crystal  symmetry  system  functional  remark  result
Mg0.5In0.5O0.76N0.33/1L WSe2 gate stack  -  -  ML-r2SCAN with hybrid band edges  a learned potential made the glass; this method failed a lab check  electron barrier -0.15 eV
amorphous Al0.8Ge0.2O1.6 on GaN  -  -  ML-r2SCAN with hybrid band edges  a learned potential made the glass; this method failed a lab check  electron barrier 2.17 eV
platinum palladium silicide Pt2PdSi  P4/mmm, tetragonal  (1 0 5) surface plane  ML-DFT-r2SCAN  -  work function 5.17 eV
niobium rhodium carbide Nb3RhC  Cmcm, orthorhombic  (0 1 0) surface plane  an ML model of the study of adsorption in HSE06 (starting from r2SCAN+rVV10's structures)  -  adsorption energy of CO by HSE06 -2.69 eV
strontium copper platinum oxide SrCuPt2O6  Cmmm, orthorhombic  -  ML-r2SCAN, quasi-harmonic to first order  -  mean linear thermal expansion at 300 K by r2SCAN 5.6 10⁻⁶/K
CdMo in contact with Al2O3  -  -  ML-DFT-r2SCAN  a learned potential made the glass  unrelaxed work of separation 0.65 J/m²
melt-quenched amorphous AlSiHfOxNy (Al:Si:Hf = 74:18:8, O:N = 77:23)  -  -  ML-r2SCAN+rVV10  a learned potential made the glass  formation energy -2.73 eV/atom
gallium aluminum nitride GaAl2N3  Cc, monoclinic  vacancy on the N sublattice (V_N)  ML-r2SCAN with HSE06 band edges  further charges may be stable  transition level above valence band (0/-1) 4.06 eV